Estimates for ideal, clean interfaces

tetragonal V₃B₂(201) covered by face-centered cubic Pd(100)
functional: ML-r2SCAN+rVV10
work of separation: 4.8 J/m²

orthorhombic InBr(010) covered by cubic BeSe(100)
functional: ML-r2SCAN+rVV10
work of separation: 0.4 J/m²

monoclinic BiVO₄(010) covered by rhombohedral Cs₂O(0001)
functional: ML-r2SCAN+rVV10
work of separation: 0.6 J/m²

Cu(111) on Ta₂Si(101)
functional: ML-r2SCAN+rVV10
remark: this method has passed no lab check, and failed one on pairs that react
work of separation: 3.5 J/m²